Machine-learning estimates, not calculations

We ran estimated HSE06 on the Ag_Al substitutional defect directly beside Nb at a site normally held by Al in θ-Al2O3 (C2/m) and found that its complex binding energy for total charge +2 is 0.33 eV.